| Compound | Space group | Theory | 400–700 nm absorption cross section per volume of a sphere in water in the small-particle limit [μm²/μm³] |
|---|---|---|---|
| In8CaTe6 | I-42m | ML-r2SCAN+rVV10 | 11 |
| Ca8In2Si | C2/m | ML-r2SCAN | 25 |
| Au3Ga2 | Fdd2 | ML-r2SCAN | 11 |
| Zr5Pb3As | P63/mcm | ML-r2SCAN | 13 |
| Tc3VGa2C2 | P3m1 | ML-r2SCAN | 11 |
| La2Sn3Zn2 | Cmcm | ML-r2SCAN | 13 |
| MoIrNb | Imm2 | ML-r2SCAN | 8.2 |
| Cr2PtSe4 | Fd-3m | ML-r2SCAN | 15 |